Task: estimate the ML-r²SCAN result for a-SiO2/a-HfO2 (Sr oxide layer, 10.9×10¹⁴ cations cm⁻²) (remark: a learned potential made the glass; this method failed a lab check; the HfO2 is largely crystalline).
Answer: threshold voltage shift -1.148 V

Task: estimate the ML-r²SCAN+rVV10 result for cubic Sc2GeSe4 (Fd-3m, cubic) (remark: without LO-TO splitting).
Answer: highest Γ-point phonon frequency 276 cm^-1

Task: estimate the ML-r²SCAN+rVV10 with HSE06 band edges result for orthorhombic Ag2GeS3(100) on cubic FeSi(110).
Answer: barrier height for holes going from Ag2GeS3 to FeSi -0.31 eV

Q: What does ML-r²SCAN give for a crystalline Tc3Ta electrode on a-ZrO2 (remark: a learned potential made the glass; this method failed a lab check)?
A: The Φm,eff is 4.04 eV.